BaMgCuGe [#160] by ML-r2SCAN → E_form -0.31 eV atom⁻¹